These calculated values have been blurred a little, so none is exact

When a vacancy on the La sublattice and one N atom in place of a host O atom side by side in hexagonal La2O3 is calculated with approximate HSE06 (remark: the host may rearrange around N_O–v_La(0)), the E(0/-3) − E_VBM is 2.59 eV.

When arsenic at a silicon site paired with carbon replacing an oxygen atom in α-quartz SiO2 is calculated with approximate HSE06 (remark: As_Si–C_O(-3) has rearranged away from the named sites; the host may rearrange around As_Si–C_O(-3); As_Si–C_O(-3) may not be converged; As_Si–C_O can rearrange into a lower defect), the -1/-3 thermodynamic level (from VBM) is 6.92 eV.

We ran approximate HSE06 on Zr substituting for Ga immediately neighbouring Si substituting for Ga in β-Ga2O3 in C2/m and found that its Fermi-level-dependent binding energy at the host's own trapped hole's level is -0.2 eV.

We ran approximate HSE06 on the nearest-neighbour configuration of the H_i defect and the O_i defect in m-ZrO2 and found that its transition level above valence band (-1/-3) is 4.66 eV.

When interstitial Zr [+2] in CdTe in F-43m (zinc-blende, unpaired electrons: 2) is calculated with approximate r2SCAN (remark: The search reached its limit of time before it had tried every likely hop, so a lower path is likelier than usual; If the spin changes on the way, to 0 unpaired electrons, the barrier in r2SCAN could be as low as 0.86 eV), the migration enthalpy (in all three dimensions) is 0.61 eV.

We ran approximate HSE06 on Te occupying one Si site directly beside substitutional Pt on the Si site in diamond cubic Si in Fd-3m and found that its energy released by the reaction Pt_Si(-1) + Te_Si(+1) → Pt_Si–Te_Si(0) is 1.03 eV.

When the +4 state of diffusing Zr interstitials in SiC in F-43m (3C) is calculated with approximate r2SCAN (remark: In r2SCAN a form with the displaced host atom further from the guest, or the host further rearranged, lies up to 0.5 eV below the lowest compact form), the activation energy for migration (in all three dimensions) is 3.04 eV.

We ran approximate HSE06 on a single N atom replacing O directly beside N at a site normally held by O in rhombohedral LaAlO3 (remark: the host may rearrange around N_O(+2)) and found that its energy lowering upon pairing, N_O(+2) + N_O(+2) → N_O–N_O(+4) is 3.84 eV.

When the first-neighbour pair formed by the As-on-Si substitution and an empty Ge lattice site in zinc-blende SiGe in F-43m (an ordered alloy) is calculated with approximate HSE06 (remark: As_Si–v_Ge(+1) can rearrange into a lower defect; As_Si–v_Ge(0) can rearrange into a lower defect; at or just beyond a band edge in HSE06), the position of the +1/0 level above the VBM is -0.12 eV.

We ran approximate HSE06 on In on the Ga site beside As substituting for Ga in zinc-blende GaAs and found that its reaction energy gain for As_Ga(0) + In_Ga(0) → As_Ga–In_Ga(0) is -0.37 eV.

We ran approximate HSE06 on Ga on Hf's site next to Y on Hf's site in HfZrO4 in Pc (an ordered alloy) and found that its energy released by the reaction Ga_Hf(-1) + Y_Hf(-1) → Ga_Hf–Y_Hf(-2) is -0.48 eV.

We ran approximate HSE06 on F on the O sublattice adjacent to one C atom in place of a host O atom in bixbyite In2O3 (remark: C_O–F_O(+7) may not be converged; the host may rearrange around C_O–F_O(+5); C_O–F_O(+5) may not be converged) and found that its transition level below conduction band (+7/+5) is 1.95 eV.

We ran approximate HSE06 on the 1NN complex of the Y_Hf substitutional defect with Ti occupying one Hf site in polar orthorhombic HfO2 and found that its binding energy for all-neutral constituents is 0.12 eV.

When the V_Se-V_W complex in 2H-WSe2 in P63/mmc is calculated with approximate HSE06 (remark: a lower state of v_Se–v_W(-1) may be missing; the host may rearrange around v_Se–v_W(-2)), the -1/-2 level relative to the VBM is 0.7 eV.

We ran approximate HSE06 on interstitially diffusing F carrying total charge +1 in TiO2 (anatase) (remark: At the highest saddle the closed shell isn't the lowest electronic state) and found that its migration barrier (within the (0 0 1) plane) is 3.52 eV.

We ran approximate HSE06 on a nearest-neighbor pair of Si in place of one Ge atom and Al substituting for Ge in hexagonal GeO2 and found that its transition level below conduction band (+1/0) is 5.1 eV.

When an empty Zn lattice site next to one H atom in an interstitial position in InGaZnO4 in P2/m (an ordered alloy) is calculated with approximate HSE06 (remark: the host may rearrange around v_Zn(0)), the binding energy for all-neutral constituents is 3.63 eV.

When Mn_int [+3] in SrTiO3 in I4/mcm (tetragonal, unpaired electrons: 4) is calculated with approximate r2SCAN, the kinetic barrier to long-range diffusion (in all three dimensions) is 1.55 eV.

When the nearest-neighbour configuration of substitutional In on the Zn site and the Zn monovacancy in zinc-blende ZnSe is calculated with approximate HSE06, the neutral-state association energy is 2.07 eV.

We ran approximate r2SCAN on interstitial chromium diffusion in ZnO in P63mc (wurtzite, charge +3, unpaired electrons: 3) and found that its migration barrier (within the (0 0 1) plane) is 1.26 eV.

We ran approximate HSE06 on F at a site normally held by O and N occupying one O site side by side in ZrSiO4 in I41/amd and found that its transition level above valence band (+2/+1) is 0.84 eV.

We ran approximate HSE06 on a P_Te substitution next to P on the Te site in ZnTe in F-43m and found that its binding energy for E_F pinned at mid-gap is -0.62 eV.

We ran approximate HSE06 on C on the B sublattice and S occupying one N site on neighbouring sites in cubic BN (remark: C_B–S_N(0) can rearrange into a lower defect; C_B–S_N(-2) can rearrange into a lower defect; C_B–S_N(-2) has rearranged away from the named sites; C_B–S_N can rearrange into a lower defect) and found that its 0/-2 charge-state transition energy above the VBM is 5.56 eV.

When Sb at a Ge site paired with Sn substituting for Ge in diamond-cubic Ge is calculated with approximate HSE06, the binding energy of the neutral pair is -0.45 eV.